Estimates from a network trained on simulations for possibly hypothetical materials

We ran ML-HSE06 + spin-orbit coupling on an In₀.₁₈₇₅Al₀.₂₅Ga₀.₅₆₂₅As/GaSb₀.₆₂₅P₀.₃₇₅ heterostructure on In₀.₅₆₂₅Ga₀.₄₃₇₅As(001) (remark: this method failed a lab check) and found that its Ec(GaP₀.₃₇₅Sb₀.₆₂₅) - Ec(In₀.₁₈₇₅Al₀.₂₅Ga₀.₅₆₂₅As) is 0.34 eV. When C₃₀H₃₀N₆O₄ (P4/mcc, tetragonal) (temperature: 300 K) is calculated with ML-r2SCAN, the lattice contribution to thermal conductivity in the isotopically pure limit is 1.79 W/(m·K). When α-Ga₂O₃ (112̄0) covered by HfNi₂Ga is calculated with ML-r2SCAN with HSE06 band edges (remark: this method failed a lab check), the n-type Schottky barrier is 0.30 eV. When V2C on GaN(10-10) is calculated with ML-r2SCAN, the energy per unit interface area is 1.81 J/m². When Al₈V₄OsRu₃O₂₄ (P1̄, triclinic) (temperature: 300 K) is calculated with ML-r2SCAN+U, the lattice contribution to thermal conductivity in the isotopically pure limit is 15.0 W/(m·K). When Eu₂Ti₂O₇ pyrochlore (temperature: 300 K) is calculated with ML-r2SCAN, the lattice contribution to thermal conductivity in the isotopically pure limit is 2.44 W/(m·K). When a-Bi-Te-O (cation ratio Bi:Te = 68:32) is calculated with ML-r2SCAN+rVV10 (remark: a learned potential made the glass), the density is 7.58 g/cc. When TiCo8Ru2Si9 (R-3m) is calculated with ML-PBEsol, the modulus of elasticity in shear is 106 GPa. When a (101̄1) slab of Sn₂Bi (R3̄m, rhombohedral) is calculated with ML-RPBE, the OH adsorption energy (RPBE) is 0.09 eV. When an In₀.₁₈₇₅Al₀.₁₂₅Ga₀.₆₈₇₅As/Zn₀.₅Mg₀.₅S₀.₈₇₅Te₀.₁₂₅ heterostructure on In₀.₃₇₅Al₀.₆₂₅As(001) is calculated with ML-HSE06 + spin-orbit coupling (remark: this method failed a lab check), the Ev(In₀.₁₈₇₅Al₀.₁₂₅Ga₀.₆₈₇₅As) - Ev(Zn₀.₅Mg₀.₅S₀.₈₇₅Te₀.₁₂₅) is 1.15 eV. When MgCu2 on SiGe(110) is calculated with ML-r2SCAN, the energy per unit interface area is 0.67 J/m². We ran ML-r2SCAN on Ag₈MgGa₇Zn₁₆ (C2/m, monoclinic) and found that its modulus of elasticity in shear is 23.0 GPa. When Ba₃ZrMo₂O₉ (C2, monoclinic) is calculated with ML-r2SCAN+U, the average electron effective mass is 2.19 m0. We ran ML-HSE06 on Cd3In4Se9 (C2) and found that its predicted band-gap energy is 1.66 eV. When a (100) slab of BaMgSi (Pnma, orthorhombic) is calculated with ML-r2SCAN, the surface energy per unit area is 0.58 J/m². When the (010) surface of LiAlTeSe (Cc) is calculated with ML-r2SCAN+rVV10, the E_vac − E_VBM is 6.04 eV. When gallium phosphate (GaPO₄) (P3₁21, trigonal) is calculated with ML-HSE06 with spin-orbit coupling where it matters, over all directions, the average electron effective mass is 0.50 m0. We ran ML-r2SCAN+rVV10 on amorphous Sb23S48La29 (remark: a learned potential made the glass) and found that its formation energy E_f is -1.33 eV atom⁻¹. When the interface between CoAl (110) and B-terminated aluminium diboride-structured NbB₂ (0001) is calculated with ML-r2SCAN+rVV10 (remark: this method failed a lab check), the work of separation is 3.96 J/m². We ran ML-HSE06 on La₂(CN₂)₃ (P6₃22, hexagonal) and found that its predicted band-gap energy is 4.50 eV. We ran ML-r2SCAN with HSE06's shift on amorphous barium-germanium-tellurium (6 at.% Ba, 77 at.% Ge and 17 at.% Te) (remark: a learned potential made the glass; this method failed a lab check) and found that its predicted Tauc-plot optical bandgap is 0.43 eV. We ran ML-r2SCAN+rVV10 on a MnF₂ (101)/MnO₂ (100) stack (remark: this method failed a lab check) and found that its work of separation is 2.21 J/m². When AgMoB (Cmcm, orthorhombic) is calculated with ML-r2SCAN, the resistivity ρ at 300 K is 17.0 micro-ohm cm. We ran an ML model of the study of adsorption in HSE06+D4 (starting from r2SCAN's structures) on the (110) surface of Cr3Cu5 (Cmmm) and found that its ΔE_ads(OH) at the HSE06-D4 level is -1.09 eV.